Predictions of a model fitted to DFT for real and hypothetical materials (not simulated directly)

1. Ta₀.₆₃Zr₀.₃₇O₂.₃₁ glass: ML-DFT (r2SCAN) (remark: a learned potential made the glass) ε(0) 20.4
2. Ba2In6GeB (space group R-3m): ML-DFT (r2SCAN) modulus of rigidity 22.6 GPa
3. TlBrF6 (space group R-3m): ML-DFT (r2SCAN) E_f -1.31 eV atom⁻¹
4. CoNi5Cu5ZnH6 (space group Pmmm): ML-DFT (r2SCAN) estimated band-gap energy 0.00 eV
5. crystalline MoScC2 on amorphous ZrO2 with 2 O/nm² between them: ML-DFT (r2SCAN) (remark: a learned potential made the glass) ideal work of separation with unrelaxed surfaces 3.99 J m-2
6. tetragonal SrMg₃Zn₁₂Se₁₆ (space group I-4m2, no. 119): ML-DD-r²SCANH with spin-orbit coupling estimated band-gap energy 2.93 eV
7. amorphous Ti74Zr26 oxide: ML-r²SCAN+rVV10 (remark: a learned potential made the glass) E_form -3.40 eV atom⁻¹
8. AlGaAs (56.25% Al)/InGaP (43.75% In) heterojunction (substrate: GaAs(001)): ML-HSE06 + SOC (remark: this method failed a lab check) valence band offset of Al₀.₅₆₂₅Ga₀.₄₃₇₅As with respect to In₀.₄₃₇₅Ga₀.₅₆₂₅P 0.15 eV
9. In₀.₅₆₂₅Ga₀.₄₃₇₅As₀.₈₇₅P₀.₁₂₅/ZnSTe (62.5% Te) heterojunction (substrate: InP(110)): ML-HSE06 + SOC (remark: this method failed a lab check) conduction band offset of ZnS₀.₃₇₅Te₀.₆₂₅ with respect to In₀.₅₆₂₅Ga₀.₄₃₇₅As₀.₈₇₅P₀.₁₂₅ 0.76 eV
10. orthorhombic ZrTi₂Tc (space group Immm, no. 71): ML-DFT (r2SCAN) bulk elastic modulus 142 GPa
11. B₀.₅₄Ti₀.₄₆O₁.₇₃ glass: ML-r²SCAN+rVV10 (remark: a learned potential made the glass) E_form -2.87 eV atom⁻¹
12. trigonal GeO₂(10-10) covered by body-centered cubic Na(100), coincidence cell 2: ML-r²SCAN+rVV10 (remark: this method failed a lab check) ideal work of separation (W_sep) 2.46 J m-2
13. orthorhombic ordered SbTe₀.₅S₂.₅ (space group Cmcm, no. 63), neutral V_{Te} center, tellurium chemical potential at its upper limit: ML-r²SCAN+rVV10 defect formation energy 0.61 eV
14. triclinic Gd₄Hf₃O₁₂ (space group P-1, no. 2): ML-hybrid DFT (HSE06) ion-clamped dielectric constant 3.98
15. Zn₀.₅₃P₀.₂Ga₀.₁₄Si₀.₁₃O₁.₅ glass: ML-r²SCAN+rVV10 (remark: a learned potential made the glass) volumetric mass density 4.21 g cm⁻³
16. orthorhombic RbHfTiN₃ (space group Cmcm, no. 63): ML-TASK estimated band-gap energy 1.83 eV
17. monoclinic Y₄Pt₉In₂₄ (space group C2/m, no. 12), (010) face: ML-DFT (r2SCAN) vacuum work function 4.13 eV
18. orthorhombic MgBa₃S₄ (space group Pmn2₁, no. 31), (110) face: ML-DFT (r2SCAN) surface energy σ 0.44 J m-2
19. Y4Mn7Cu14Ge13 (space group Fm-3m): ML-DFT (r2SCAN) modulus of rigidity 60 GPa
20. Se₀.₇₅Sb₀.₁₆S₀.₀₉ glass: ML-r²SCAN with HSE06's shift (remark: a learned potential made the glass; this method failed a lab check) estimated Tauc optical gap 1.29 eV
21. hcp molybdenum, Ta as a dilute alloying solute: ML-DFT (r2SCAN) impurity solution energy relative to its pure element -0.48 eV
22. tetragonal FrK₂OsO₄ (space group I-4m2, no. 119): ML-DFT (r2SCAN) E_f -1.49 eV atom⁻¹
23. orthorhombic YMg₅Pd (space group Cmcm, no. 63): ML-DFT (r2SCAN) E_f -0.30 eV atom⁻¹
24. monolayer α-In2Se3 (octahedral In down) on Ti3C2Cl2: ML-r²SCAN+rVV10 with HSE06 band edges (remark: this method failed a lab check) n-SBH -0.19 eV